Surrogate-model predictions

We ran ML-predicted r²SCAN+rVV10 on ZrRu(110) (Pm-3m) deposited on RuAl(100) (Pm-3m) and found that its work of separation is 4.92 J/m².
When IrO2(110) (P42/mnm) deposited on SnSb2Te4(0001) (R-3m) is calculated with ML-predicted r²SCAN+rVV10 (remark: this method failed a lab check: work of separation), the work of separation is 0.96 J/m².
We ran ML-predicted r²SCAN+rVV10 on SiO2(10-11) (P3221) deposited on NaH(100) (Fm-3m) and found that its work of separation is 2.06 J/m².
When MoP(10-10) (P-6m2) deposited on Cu3TaSe4(110) (P-43m) is calculated with ML-predicted r²SCAN+rVV10 (remark: this method failed a lab check: work of separation), the work of separation is 0.76 J/m².
We ran ML-predicted r²SCAN+rVV10 on YGe(001) (Cmcm) deposited on VH2(110) (Fm-3m) and found that its work of separation is 1.9 J/m².
When I4/mcm Zr2Si(101) on Cmcm YGe(001) is calculated with ML-predicted r²SCAN+rVV10, the work of separation is 2.43 J/m².
We ran ML-predicted r²SCAN+rVV10 on NbN(10-10) (P-6m2) deposited on NbAs2(20-1) (C2/m) and found that its work of separation is 1.01 J/m².
We ran ML-predicted r²SCAN+rVV10 on F-43m TiNiSn(110) on I-42m Cu2HgSiTe4(110) and found that its work of separation is 2.02 J/m².
We ran ML-predicted r²SCAN+rVV10 on Pna21 CdP2(100) on P63mc AlN(10-10) and found that its work of separation is 1.56 J/m².
When Rh(100) (Fm-3m) deposited on Li2Te(110) (Fm-3m) is calculated with ML-predicted r²SCAN+rVV10 (remark: this method failed a lab check: work of separation), the work of separation is 1.76 J/m².
We ran ML-predicted r²SCAN+rVV10 on R-3m PtCoO2(01-12) on Pnma SrH2(011) (remark: this method failed a lab check: work of separation) and found that its work of separation is 1.84 J/m².
We ran ML-predicted r²SCAN+rVV10 on Sr(001) on GeO2(110) (rutile structure) (remark: this method failed a lab check: a work of adhesion's change between two substrates) and found that its work of separation is 2.02 J/m².
We ran ML-predicted r²SCAN+rVV10 on Nb(110) on Mg-ended MgB2(0001) (aluminium diboride structure) (remark: this method has passed no lab check, and failed one on pairs that react) and found that its work of separation is 2.86 J/m².
We ran ML-predicted r²SCAN+rVV10 on Sb(0001) on FeB-type ZrSi(111) (remark: this method has passed no lab check, and failed one on pairs that react) and found that its work of separation is 1.09 J/m².
We ran ML-predicted r²SCAN+rVV10 on CaSnF6(11-20) (R-3) deposited on CaNb2O4(010) (Pbcm) and found that its work of separation is 2.09 J/m².
When Ce(001) on CuAl2-type Ni2B(101) is calculated with ML-predicted r²SCAN+rVV10 (remark: this method has passed no lab check, and failed one on pairs that react), the work of separation is 3.9 J/m².
When NbIr3(100) (Pm-3m) deposited on TlSbTe2(0001) (R-3m) is calculated with ML-predicted r²SCAN+rVV10 (remark: this method failed a lab check: work of separation), the work of separation is 1.64 J/m².
We ran ML-predicted r²SCAN+rVV10 on AlAs(110) (F-43m) deposited on LaCrO3(001) (Pnma) and found that its work of separation is 2.16 J/m².
When P21 Te2O5(100) on Fm-3m K2O(111) is calculated with ML-predicted r²SCAN+rVV10, the work of separation is 0.98 J/m².
We ran ML-predicted r²SCAN+rVV10 on TaS3(10-2) (P21/m) deposited on Ta4N5(001) (I4/m) and found that its work of separation is 0.94 J/m².
We ran ML-predicted r²SCAN+rVV10 on ZrTe(10-10) (P-6m2) deposited on BaO(100) (Fm-3m) (remark: this method failed a lab check: work of separation) and found that its work of separation is 0.45 J/m².
We ran ML-predicted r²SCAN+rVV10 on MgB2(10-11) (P6/mmm) deposited on PdAs2(111) (Pa-3) and found that its work of separation is 2.16 J/m².
When La2Zr2O7(110) (Fd-3m) deposited on DyNiSb(110) (F-43m) is calculated with ML-predicted r²SCAN+rVV10, the work of separation is 1.04 J/m².
When Cu2CdSnTe4(001) (I-42m) deposited on Ba3TiS5(001) (I4/mcm) is calculated with ML-predicted r²SCAN+rVV10, the work of separation is 0.72 J/m².